{"compound": "SrAuCuTe2", "space_group": "I-4m2", "method": "ML-r2SCAN", "stiffness matrix element C12 [GPa]": 34}
{"compound": "Pt2GaSi", "space_group": "P2_1/m, #11", "method": "ML-r2SCAN", "stiffness matrix element C12 [GPa]": 142}
{"compound": "SnTiW4", "space_group": "F-43m, #216", "method": "ML-r2SCAN", "stiffness matrix element C12 [GPa]": 176}
{"compound": "ThMg2Si2", "space_group": "P-3m1, #164", "method": "ML-r2SCAN", "stiffness matrix element C12 [GPa]": 40}
{"compound": "Ba2IrS2O2", "space_group": "R3m, #160", "method": "ML-r2SCAN", "stiffness matrix element C12 [GPa]": 52}
{"compound": "GeLiYTe2Se", "space_group": "Cmcm, #63", "method": "ML-r2SCAN+rVV10", "stiffness matrix element C12 [GPa]": 20}
{"compound": "BaZn2In2", "space_group": "I4/mmm, #139", "method": "ML-r2SCAN", "stiffness matrix element C12 [GPa]": 15}
{"compound": "Nd3AsTe3", "space_group": "R3c", "method": "ML-r2SCAN+rVV10", "stiffness matrix element C12 [GPa]": 37}